Machine-learning estimates, not calculations

| Formula | Functional | Remark | Work of separation [J/m²] |
|---|---|---|---|
| Pm-3m TbMg(111) on F-43m YNiBi(110) | ML-estimated r2SCAN+rVV10 | this method failed a lab check: work of separation | 2.1 |
| Sc(0001) on a tetragonal zirconia-structured HfO2(001) substrate | ML-estimated r2SCAN+rVV10 | this method failed a lab check: a work of adhesion's change between two substrates | 2.5 |
| tetragonal Sr4P2O(101) with a monoclinic MoO2(100) overlayer | ML-estimated r2SCAN+rVV10 | this method failed a lab check: work of separation | 1.4 |
| CrB-type NiB(010) with a fcc Cu(100) overlayer | ML-estimated r2SCAN+rVV10 | - | 3 |
| tetragonal Ga2Te5(101) with a tetragonal TiAl(110) overlayer | ML-estimated r2SCAN+rVV10 | this method failed a lab check: work of separation | 1.8 |
| cubic ErAuSn(110) with a trigonal SnS2(0001) overlayer | ML-estimated r2SCAN+rVV10 | - | 1.4 |
| I41/a SrMoO4(101) on Pnma MgB4(001) | ML-estimated r2SCAN+rVV10 | - | 0.8 |
| hexagonal GaN(10-10) with an orthorhombic MgSiN2(010) overlayer | ML-estimated r2SCAN+rVV10 | - | 2 |